Estimates for ideal, clean interfaces

## GaN(110) (F-43m)/PbI₂(0001) (P6₃mc) [4H polytype] stack
ML-r2SCAN+rVV10 results
work of separation: 0.3 J m⁻²

## ScB₂(11-20) (P6/mmm)/Ti(10-11) (P6₃/mmc) stack
ML-r2SCAN+rVV10 results
work of separation: 4.5 J m⁻²

## Cu(100) (Fm-3m)/CuScO₂(11-20) (P6₃/mmc) stack
ML-r2SCAN+rVV10 results
remark: this method failed a lab check: work of separation
work of separation: 1.3 J m⁻²

## WN(10-12) (P-6m2)/Ba₂PdF₆(100) (Cmce) stack
ML-r2SCAN+rVV10 results
remark: this method failed a lab check: work of separation
work of separation: 1.8 J m⁻²

## Ti₃InN(100) (Pm-3m)/KDyS₂(0001) (R-3m) stack
ML-r2SCAN+rVV10 results
remark: this method failed a lab check: work of separation
work of separation: 0.3 J m⁻²

## Ni₃P(110) (I-4)/Sb₂Te₃(0001) (R-3m) stack
ML-r2SCAN+rVV10 results
remark: this method failed a lab check: work of separation
work of separation: 1 J m⁻²

## 6H SiC(0001)B on Fm-3m Rb2Te(111)
ML-r2SCAN+rVV10 results
work of separation: 1.4 J m⁻²

## CoGe(001) (C2/m)/YAg(100) (Pm-3m) stack
ML-r2SCAN+rVV10 results
work of separation: 4 J m⁻²

## Fd-3m ZrMo2(111) on P3121 IrGe4(0001)
ML-r2SCAN+rVV10 results
work of separation: 4.3 J m⁻²

## SrZnO₂(001) (Pnma)/LaSF(101) (P4/nmm) stack
ML-r2SCAN+rVV10 results
work of separation: 1.8 J m⁻²

## HfC(100) (Fm-3m)/LaSe(100) (Fm-3m) stack
ML-r2SCAN+rVV10 results
work of separation: 1.2 J m⁻²

## Be(0001) (P6₃/mmc)/B₆P(0001) (R-3m) stack
ML-r2SCAN+rVV10 results
remark: this method failed a lab check: work of separation
work of separation: 3.4 J m⁻²